Estimates for ideal, clean interfaces

* NaCl-type LiH(100) covered by tetragonal AgLaOS(102): ML-estimated r2SCAN+rVV10 work of separation (WoS) 0.71 J/m²
* monoclinic NbTe$_2$(20$\bar{1}$) covered by cubic YPt$_3$(110): ML-estimated r2SCAN+rVV10 work of separation (WoS) 1.88 J/m²
* P4/mmm K2PdCl4(100) on R-3m NaYS2(0001): ML-estimated r2SCAN+rVV10 work of separation (WoS) 0.72 J/m²
* Li(110) in contact with MnP-type PdSi(011): ML-estimated r2SCAN+rVV10 (remark: this method has passed no lab check, and failed one on pairs that react) interfacial cleavage energy 2.32 J/m²
* monoclinic BiScO$_3$(010) covered by cubic Ge(110): ML-estimated r2SCAN+rVV10 work of separation (WoS) 1.35 J/m²
* tetragonal Hf$_2$Si(101) covered by cubic MgAg(100): ML-estimated r2SCAN+rVV10 work of separation (WoS) 2.64 J/m²
* Nowotny–Juza LiZnN(100) covered by orthorhombic Pd$_7$Se$_4$(010): ML-estimated r2SCAN+rVV10 (remark: this method failed a lab check: work of separation) work of separation (WoS) 1.86 J/m²
* rhombohedral RbSmSe$_2$(10$\bar{1}$4) covered by tetragonal PdHg(110): ML-estimated r2SCAN+rVV10 (remark: this method failed a lab check: work of separation) work of separation (WoS) 0.7 J/m²